# ML estimates

According to ML-r²SCAN+rVV10 with HSE06 band edges, InGa3N4 (010) [wurtzite (11-20)] on top of NaYS2 (10-14) has a VBO (InGa3N4 relative to NaYS2) of 0.55 eV.
At the ML-r²SCAN+rVV10 with HSE06 band edges level, R-3m Bi2GeTe4(0001) on P63/mmc MoTe2(0001) shows a VBO (Bi2GeTe4 relative to MoTe2) of 0.03 eV.
At the ML-r²SCAN+rVV10 with HSE06 band edges level, BaZrO3 (100) on top of AlGaN2 (010) [wurtzite (10-10)] shows a VBO (BaZrO3 relative to AlGaN2) of -0.71 eV.
According to ML-r²SCAN+rVV10 with HSE06 band edges, P4/nmm SnO(001) on R-3m CuGaO2(01-12) has a VBO (SnO relative to CuGaO2) of 0.95 eV.
According to ML-r²SCAN+rVV10 with HSE06 band edges, Rb2O (111) on top of Si3Ge (210) [diamond structure (310)] has a VBO (Rb2O relative to Si3Ge) of -0.46 eV.
At the ML-r²SCAN+rVV10 with HSE06 band edges level, Pnma LaRhO3(001) on Fm-3m Mg2Si(111) shows a VBO (LaRhO3 relative to Mg2Si) of -1.14 eV.
According to ML-r²SCAN+rVV10 with HSE06 band edges, LiCoO2 (10-14) on top of GaAs (100), lattice match 2 has a VBO (LiCoO2 relative to GaAs) of -2.19 eV.
At the ML-r²SCAN+rVV10 with HSE06 band edges level, Cmcm BaZnOS(010) on Fm-3m SrSe(100) shows a VBO (BaZnOS relative to SrSe) of -0.85 eV.
At the ML-r²SCAN+rVV10 with HSE06 band edges level, Ca2ZnN2 (001) on top of InGa3N4 (010) [wurtzite (11-20)] shows a VBO (Ca2ZnN2 relative to InGa3N4) of 0.51 eV.
According to ML-r²SCAN+rVV10 with HSE06 band edges, F-43m SiC(111)B on Pnnm RuAs2(101) has a VBO (SiC relative to RuAs2) of -0.94 eV.
At the ML-r²SCAN+rVV10 with HSE06 band edges level, InGaP2 (001) [zincblende (100)] on top of AlP (100) shows a VBO (InGaP2 relative to AlP) of 0.61 eV.
At the ML-r²SCAN+rVV10 with HSE06 band edges level, Mg3Nb6O11 (01-12) on top of ZnIn2Se4 (100) shows a VBO (Mg3Nb6O11 relative to ZnIn2Se4) of 0.87 eV.
According to ML-r²SCAN+rVV10 with HSE06 band edges, PbS (110) on top of AuI (001), lattice match 2 has a VBO (PbS relative to AuI) of 0.72 eV.
At the ML-r²SCAN+rVV10 with HSE06 band edges level, PbI2 (0001) on top of HfPdSn (110) shows a VBO (PbI2 relative to HfPdSn) of -1.90 eV.
At the ML-r²SCAN+rVV10 with HSE06 band edges level, triclinic HfZrO4 (101) [baddeleyite (-101)] on top of InN (11-20), lattice match 2 shows a VBO (HfZrO4 relative to InN) of -1.52 eV.
At the ML-r²SCAN+rVV10 with HSE06 band edges level, I4/mmm Bi2O2Se(101) on Pnma SrY2O4(100) shows a VBO (Bi2O2Se relative to SrY2O4) of 1.23 eV.
According to ML-r²SCAN+rVV10 with HSE06 band edges, ZrSe3 (001) on top of CaGe2O5 (10-1) has a VBO (ZrSe3 relative to CaGe2O5) of 1.37 eV.
According to ML-r²SCAN+rVV10 with HSE06 band edges, MgCN2 (01-12) on top of LaSF (001) has a VBO (MgCN2 relative to LaSF) of 0.12 eV.
At the ML-r²SCAN+rVV10 with HSE06 band edges level, Sr3GeO (010) on top of LuNbO4 (010) shows a VBO (Sr3GeO relative to LuNbO4) of 4.88 eV.
According to ML-r²SCAN+rVV10 with HSE06 band edges, AlP (100) on top of SrTiO3 (100) has a VBO (AlP relative to SrTiO3) of 2.15 eV.
At the ML-r²SCAN+rVV10 with HSE06 band edges level, P63/mmc CuScO2(10-10) on F-43m ZnS(111)B, fit 3 shows a VBO (CuScO2 relative to ZnS) of 0.05 eV.
According to ML-r²SCAN+rVV10 with HSE06 band edges, YF3 (010) on top of Zn2SnO4 (001) [spinel (100)] has a VBO (YF3 relative to Zn2SnO4) of -3.74 eV.
According to ML-r²SCAN+rVV10 with HSE06 band edges, Fd-3m Ag2MoO4(110) on Fm-3m Ar(100) has a VBO (Ag2MoO4 relative to Ar) of 4.61 eV.
At the ML-r²SCAN+rVV10 with HSE06 band edges level, RbH (110) on top of tetragonal GeO2 (100) shows a VBO (RbH relative to GeO2) of 3.25 eV.